ML-r2SCAN gives Ag2Al [I4/mmm] (remark: without LO-TO splitting) a highest Γ-point phonon frequency of 271 cm^-1.